Estimated by a model fitted to DFT

formula	case	functional	remark	result
diamond	Bi_C-O_C complex	ML-estimated HSE06	-	binding energy (positive if they attract) (Bi_C(0) + O_C(0) → Bi_C–O_C(0)) 5.08 eV
4H-SiC	complex of Bi in place of one Si atom and substitutional Cl on the C sublattice	ML-predicted HSE06	shallow levels aren't counted	+1/0 level below the conduction band minimum 0.72 eV
monoclinic Ga2O3	Zr_Ga substitution beside nickel at a gallium site	surrogate HSE06	-	fixed-charge binding energy for Ni_Ga(0) + Zr_Ga(+1) → Ni_Ga–Zr_Ga(+1) 0.02 eV
wurtzite GaN	Mo_Ga substitutional defect with substitutional Mg on the Ga site as its nearest neighbour	ML-HSE06	shallow levels aren't counted	+2/+1 level, VBM-referenced 1.23 eV